At the ML-r2SCAN+rVV10 level, amorphous zirconium oxynitride (ZrO0.27N1.153) (remark: a learned potential made the glass) shows a mass density ρm of 5.58 g/cm³.

At the ML-DFT-r2SCAN level, amorphous Ta0.53Ni0.47 (remark: a learned potential made the glass) shows a mass density ρm of 14.21 g/cm³.

According to ML-r2SCAN+rVV10, amorphous Ba0.5Si0.42Hf0.08O1.5 (remark: a learned potential made the glass) has a mass density ρm of 4.72 g/cm³.

At the ML-r2SCAN+rVV10 level, amorphous Se0.56Te0.32Si0.06Al0.06 (remark: a learned potential made the glass) shows a mass density ρm of 4.63 g/cm³.

At the ML-DFT-r2SCAN level, amorphous Ni0.64Co0.2Si0.16 (remark: a learned potential made the glass) shows a mass density ρm of 8.25 g/cm³.

According to ML-r2SCAN+rVV10, amorphous silicon barium oxynitride (Si0.66Ba0.34O0.762N0.599) (remark: a learned potential made the glass) has a mass density ρm of 3.95 g/cm³.

At the ML-DFT-r2SCAN level, amorphous Fe53B21Y26 (remark: a learned potential made the glass) shows a mass density ρm of 5.85 g/cm³.

According to ML-r2SCAN+rVV10, amorphous In0.68Si0.18Sn0.14O1.66 (remark: a learned potential made the glass) has a mass density ρm of 6.07 g/cm³.

According to ML-r2SCAN+rVV10, amorphous Ti0.68Ge0.27Ta0.05O2.02 (remark: a learned potential made the glass) has a mass density ρm of 4.19 g/cm³.

According to ML-r2SCAN+rVV10, amorphous Pb53Bi47 oxide (remark: a learned potential made the glass) has a mass density ρm of 8.24 g/cm³.

At the ML-r2SCAN+rVV10 level, amorphous Te0.62Se0.19Ge0.11Si0.08 (remark: a learned potential made the glass) shows a mass density ρm of 4.99 g/cm³.

According to ML-r2SCAN+rVV10, amorphous Zr0.84Si0.14Nb0.02Ox (remark: a learned potential made the glass) has a mass density ρm of 5.07 g/cm³.

At the ML-r2SCAN+rVV10 level, amorphous Zr0.45Ti0.35Ba0.2O1.8 (remark: a learned potential made the glass) shows a mass density ρm of 4.90 g/cm³.

At the ML-r2SCAN+rVV10 level, amorphous Ca0.95Ti0.05Ox (remark: a learned potential made the glass) shows a mass density ρm of 2.93 g/cm³.

According to ML-r2SCAN+rVV10, amorphous Si0.84W0.16Ox (remark: a learned potential made the glass) has a mass density ρm of 2.95 g/cm³.

According to ML-DFT-r2SCAN, amorphous Fe0.64B0.25Zr0.11 (remark: a learned potential made the glass) has a mass density ρm of 7.11 g/cm³.